monoclinic SrZn2(AsO4)2 (space group P2_1/c), substitutional Li impurity at the Sr site by ML-r2SCAN with HSE06 band edges (remark: further charges may be stable) → trap level Et − Ev (0/1-) 1.63 eV
monoclinic hafnium titanate (space group P2/c), H interstitial defect by ML-HSE06 (remark: further charges may be stable) → trap level Et − Ev (0/1-) 4.44 eV
rhombohedral KCa2(BO3)Cl2 (space group R32), Cl monovacancy by ML-HSE06 (remark: further charges may be stable) → trap level Et − Ev (0/1-) 5.74 eV
BaGa2O4 (space group P21/c), Si on Ga's site by ML-r2SCAN with HSE06 band edges (remark: further charges may be stable) → trap level Et − Ev (0/1-) 4.80 eV